Surrogate-model predictions

According to estimated r²SCAN+rVV10, I4/mcm Ta2B(001) on Pm-3m ScPt(110) has an interfacial work of separation of 3.58 J m-2. According to estimated r²SCAN+rVV10, a cubic BaO (100)/cubic KCl (100) junction has an interfacial work of separation of 0.25 J m-2. According to estimated r²SCAN+rVV10, a cubic Ir (111)/orthorhombic Ag2SO4 (111) junction (remark: this method failed a lab check: work of separation) has an interfacial work of separation of 1.38 J m-2. At the estimated r²SCAN+rVV10 level, a tetragonal Nb5Te4 (100)/orthorhombic GdAlO3 (001) junction (remark: this method failed a lab check: work of separation) shows an interfacial work of separation of 0.62 J m-2. According to estimated r²SCAN+rVV10, a L12 PaIr3 (111)/cubic MgTe2 (100) junction (remark: this method failed a lab check: work of separation) has an interfacial work of separation of 2.08 J m-2. According to estimated r²SCAN+rVV10, C49-type HfSi2 (101) with a Re (0001) overlayer (remark: this method has passed no lab check, and failed one on pairs that react) has an interfacial work of separation of 3.72 J m-2. According to estimated r²SCAN+rVV10, a tetragonal Zr2Si (001)/face-centered cubic Al (111) junction has an interfacial work of separation of 3.49 J m-2. At the estimated r²SCAN+rVV10 level, a tetragonal Ir3Si (101)/TiO2 (110) [P4_2/mnm] junction (remark: this method failed a lab check: work of separation) shows an interfacial work of separation of 1.09 J m-2. At the estimated r²SCAN+rVV10 level, a cubic ZrC (100)/trigonal ZrSe2 (0001) junction (remark: this method failed a lab check: work of separation) shows an interfacial work of separation of 0.72 J m-2. According to estimated r²SCAN+rVV10, P-43m Cu3TaTe4(110) on F-43m ZrCoBi(110) has an interfacial work of separation of 1.18 J m-2. According to estimated r²SCAN+rVV10, a B2 HoHg (111)/D0a Cu3Al (100) junction has an interfacial work of separation of 2.49 J m-2. At the estimated r²SCAN+rVV10 level, a TiO2 (110) [P4_2/mnm]/orthorhombic P (010) junction shows an interfacial work of separation of 0.28 J m-2. At the estimated r²SCAN+rVV10 level, a cubic ScB12 (110)/bixbyite Gd2O3 (110) junction (remark: this method failed a lab check: work of separation) shows an interfacial work of separation of 2.48 J m-2. According to estimated r²SCAN+rVV10, a cubic ScPt (110)/rhombohedral KTbS2 (10-14) junction (remark: this method failed a lab check: work of separation) has an interfacial work of separation of 1.17 J m-2. At the estimated r²SCAN+rVV10 level, an anti-K2NiF4-type Ca4Bi2O (001)/orthorhombic Ag2GeS3 (100) junction shows an interfacial work of separation of 0.95 J m-2. According to estimated r²SCAN+rVV10, a cubic C (100)/monoclinic ZrSe3 (001) junction has an interfacial work of separation of 1.23 J m-2.